Learned estimates of DFT results for known or invented materials

ML-r²SCAN+rVV10 run on amorphous In16Ga7Te77 (remark: a learned potential made the glass) finished: ΔEf = -0.13 eV/atom
ML-r²SCAN+rVV10 run on amorphous C73B13H7N7 at 2.647 g/cm³ (remark: a learned potential made the glass) finished: ΔEf = 0.37 eV/atom